Machine-learning estimates, not calculations

tetragonal CuAl$_{2}$(101) on body-centered tetragonal In(110) by surrogate r2SCAN+rVV10 => work of separation W$_{sep}$ 1.45 J m-2
cubic V$_{3}$Ge(100) on trirutile ZnSb$_{2}$O$_{6}$(100) by surrogate r2SCAN+rVV10 (remark: this method failed a lab check: work of separation) => work of separation W$_{sep}$ 4.37 J m-2
tetragonal MnIr(110) on cubic Fe$_{3}$O$_{4}$(100) by surrogate r2SCAN+rVV10 => work of separation W$_{sep}$ 2.77 J m-2
hexagonal Nb$_{2}$AlC(10$\bar{1}$0) on α-Po(100) by surrogate r2SCAN+rVV10 => work of separation W$_{sep}$ 1.57 J m-2